Estimated by a model fitted to DFT

Formula & Functional & Remark & Work of interfacial separation [J/m²] \\
\hline
P-6m2 WN(10-10) on I4/mcm TlInTe2(100) & surrogate r2SCAN+rVV10 & this method failed a lab check: work of separation & 0.41 \\